| crystal | method | remark | density [g/cm³] |
|---|---|---|---|
| amorphous Sb-Se-Te-Zr (31 at.% Se, 19 at.% Te and 16 at.% Zr, balance Sb) | ML-r²SCAN+rVV10 | a learned potential made the glass | 5.54 |
| amorphous hafnium lanthanum silicon zirconium oxide (La/(Hf+La+Si+Zr) = 0.26, Si/(Hf+La+Si+Zr) = 0.14, Zr/(Hf+La+Si+Zr) = 0.11) | ML-r²SCAN+rVV10 | a learned potential made the glass | 7.19 |
| amorphous Ni73P27 | ML-DFT-r2SCAN | a learned potential made the glass | 7.78 |
| amorphous silicon boron zirconium oxide (B/(Si+B+Zr) = 0.4, Zr/(Si+B+Zr) = 0.12) | ML-r²SCAN+rVV10 | a learned potential made the glass | 2.44 |
| amorphous Nb3Zr2 | ML-DFT-r2SCAN | a learned potential made the glass | 7.48 |
| amorphous lead titanium germanium niobium oxide (Pb0.81Ti0.09Ge0.07Nb0.03O1.205) | ML-r²SCAN+rVV10 | a learned potential made the glass | 7.59 |
| amorphous HfTiON (26.5 at.% Hf, 11.9 at.% Ti, 30.8 at.% O and 30.8 at.% N) | ML-r²SCAN+rVV10 | a learned potential made the glass | 8.44 |
| amorphous tantalum titanium strontium oxide (Ta0.81Ti0.13Sr0.06O2.345) | ML-r²SCAN+rVV10 | a learned potential made the glass | 7.04 |
| amorphous Se-Ge-Te (28 at.% Ge and 12 at.% Te, balance Se) | ML-r²SCAN+rVV10 | a learned potential made the glass | 4.34 |
| amorphous Ge-Se-P-Sb (22 at.% Se, 15 at.% P and 13 at.% Sb, balance Ge) | ML-r²SCAN+rVV10 | a learned potential made the glass | 4.93 |
| amorphous aluminum barium silicon oxide (Ba/(Al+Ba+Si) = 0.3, Si/(Al+Ba+Si) = 0.25) | ML-r²SCAN+rVV10 | a learned potential made the glass | 3.70 |
| amorphous indium titanium lanthanum oxide (Ti/(In+Ti+La) = 0.35, La/(In+Ti+La) = 0.25) | ML-r²SCAN+rVV10 | a learned potential made the glass | 5.77 |